According to ML-r²SCAN with HSE06's shift, amorphous Y-La-Nb-O (cation ratio Y:La:Nb = 55:28:17) (remark: a learned potential made the glass; this method failed a lab check) has a predicted band gap energy by the Tauc method of 4.63 eV.
According to ML-r²SCAN with HSE06's shift, amorphous germanium-arsenic-antimony-tellurium (33 at.% Ge, 29 at.% As, 10 at.% Sb and 28 at.% Te) (remark: a learned potential made the glass; this method failed a lab check) has a predicted band gap energy by the Tauc method of 0.44 eV.
According to ML-r²SCAN with HSE06's shift, amorphous W22.4Zr9.1O34.9N33.6 (remark: a learned potential made the glass; this method failed a lab check) has a predicted band gap energy by the Tauc method of 2.92 eV.
According to ML-r²SCAN with HSE06's shift, amorphous Nb63La20Ti9Si8 oxide (remark: a learned potential made the glass; this method failed a lab check) has a predicted band gap energy by the Tauc method of 4.31 eV.